According to ML-r2SCAN, Co2Cu3 [R-3m] has a lowest plasmon excitation energy of 12 eV.
According to ML-r2SCAN, tetragonal Au7Co8MnCa8 [I4/mcm, no. 140] has a lowest plasmon excitation energy of 10 eV.
According to ML-r2SCAN+rVV10, CoAl4 [P4/nbm] has a lowest plasmon excitation energy of 17 eV.
At the ML-r2SCAN+rVV10 level, cubic Bi3NiMgAs2 [F-43m, no. 216] shows a lowest plasmon excitation energy of 15 eV.
According to ML-r2SCAN, Sr3W4Al7 [C2/m] has a lowest plasmon excitation energy of 15 eV.
According to ML-r2SCAN, orthorhombic GaMg3Si6 [Pmmm, no. 47] has a lowest plasmon excitation energy of 16 eV.
According to ML-r2SCAN, rhombohedral SnMg2S [R-3m, no. 166] has a lowest plasmon excitation energy of 13 eV.
According to ML-r2SCAN, hexagonal Zn20Ti3Sc12HfSm4 [P-6m2, no. 187] has a lowest plasmon excitation energy of 13 eV.
At the ML-r2SCAN level, Sc2Nb3Zr4 [C2221] shows a lowest plasmon excitation energy of 12 eV.
According to ML-r2SCAN, hexagonal Y2Si3NiAgPd3Pt4 [P-6m2, no. 187] has a lowest plasmon excitation energy of 16 eV.
According to ML-r2SCAN, Zr2Ga4IrPt2Rh [Amm2] has a lowest plasmon excitation energy of 16 eV.
At the ML-r2SCAN level, orthorhombic AlRhGe2 [Pmc2_1, no. 26] shows a lowest plasmon excitation energy of 19 eV.